Approximate values from a learned model for real and hypothetical materials:

ML-r²SCAN run on TaAg7O6 (P1), temperature: 300 finished: mean lattice thermal conductivity with one isotope of each element at 300 K by the Boltzmann equation in r2SCAN = 0.78 W/(m K)
ML-r²SCAN run on W2Ca3O9 (P2_1/m) finished: mean lattice thermal conductivity with one isotope of each element at 300 K by the Boltzmann equation in r2SCAN = 2.33 W/(m K)
ML-r2SCAN+rVV10 run on InScS3 (Fddd), for T = 300 K finished: isotopically pure lattice thermal conductivity = 2.31 W/(m K)
ML-r²SCAN run on AlPr3O6 (R-3) finished: mean lattice thermal conductivity with one isotope of each element at 300 K by the Boltzmann equation in r2SCAN = 5.3 W/(m K)
ML-r2SCAN+rVV10 run on Ga2KCsCl8 (R-3) finished: mean lattice thermal conductivity with one isotope of each element at 300 K by the Boltzmann equation in r2SCAN = 0.39 W/(m K)
ML-r²SCAN run on Hf2Ho2O7 (Pbam) finished: mean lattice thermal conductivity with one isotope of each element at 300 K by the Boltzmann equation in r2SCAN = 2.02 W/(m K)
ML-r2SCAN+rVV10 run on stannous sulfide (SnS) (Pnma), for T = 300 K finished: isotopically pure lattice thermal conductivity = 2.50 W/(m K)
ML-r2SCAN+rVV10 run on ScAs3S6 (P-1), temperature: 300 finished: mean lattice thermal conductivity with one isotope of each element at 300 K by the Boltzmann equation in r2SCAN = 1.87 W/(m K)
ML-r2SCAN+U run on VTi2NiO6 (P-1), for T = 300 K finished: isotopically pure lattice thermal conductivity = 11.4 W/(m K)
ML-r²SCAN run on Sr2YSc3S2O6 (C2/c) finished: mean lattice thermal conductivity with one isotope of each element at 300 K by the Boltzmann equation in r2SCAN = 4.3 W/(m K)
ML-r²SCAN run on Bi12At2WS2O33 (Cmmm) finished: mean lattice thermal conductivity with one isotope of each element at 300 K by the Boltzmann equation in r2SCAN = 1.16 W/(m K)
ML-r²SCAN run on molybdic anhydride (MoO3) (P2_1/c), for T = 300 K finished: isotopically pure lattice thermal conductivity = 5.2 W/(m K)
ML-r²SCAN run on gadolinium orthogallate (GdGaO3) (R-3c), for T = 300 K finished: isotopically pure lattice thermal conductivity = 3.02 W/(m K)
ML-r2SCAN+rVV10 run on ZnCs2Te2 (Ibam), for T = 300 K finished: isotopically pure lattice thermal conductivity = 0.78 W/(m K)
ML-r²SCAN run on Na2SSi3Ba6 (C2), temperature: 300 finished: mean lattice thermal conductivity with one isotope of each element at 300 K by the Boltzmann equation in r2SCAN = 0.73 W/(m K)
ML-r2SCAN+rVV10 run on dibismuth tritelluride (Bi2Te3) (Pnma), temperature: 300 finished: mean lattice thermal conductivity with one isotope of each element at 300 K by the Boltzmann equation in r2SCAN = 0.77 W/(m K)
ML-r²SCAN run on BiGa2AlB4S12 (C2), for T = 300 K finished: isotopically pure lattice thermal conductivity = 2.60 W/(m K)
ML-r²SCAN run on Rh3AlLi4O8 (P-3m1) finished: mean lattice thermal conductivity with one isotope of each element at 300 K by the Boltzmann equation in r2SCAN = 8.1 W/(m K)
ML-r²SCAN run on Al2MgSiC3 (P1), for T = 300 K finished: isotopically pure lattice thermal conductivity = 22.7 W/(m K)
ML-r²SCAN run on Zn2CdSe3 (Cc), temperature: 300 finished: mean lattice thermal conductivity with one isotope of each element at 300 K by the Boltzmann equation in r2SCAN = 6.4 W/(m K)
ML-r2SCAN+rVV10 run on Ni2Cs2O3 (Pnma) finished: mean lattice thermal conductivity with one isotope of each element at 300 K by the Boltzmann equation in r2SCAN = 1.53 W/(m K)
ML-r2SCAN+rVV10 run on CdSr3O4 (Cmmm) finished: mean lattice thermal conductivity with one isotope of each element at 300 K by the Boltzmann equation in r2SCAN = 4.8 W/(m K)
ML-r²SCAN run on HgFeGeAsP5 (P2_1), for T = 300 K finished: isotopically pure lattice thermal conductivity = 4.9 W/(m K)
ML-r2SCAN+U run on WVCrO6 (P4_2nm), for T = 300 K finished: isotopically pure lattice thermal conductivity = 14.1 W/(m K)